Surrogate-model predictions

* monoclinic HfO2 [P21/c], B on Hf's site next to Ti on Hf's site: estimated HSE E<sub>b</sub> ((B<sub>Hf</sub>-Ti<sub>Hf</sub>)<sup>••</sup> from B<sub>Hf</sub><sup>••</sup> + Ti<sub>Hf</sub><sup>×</sup>, energy cost of separating the pair) 0.44 eV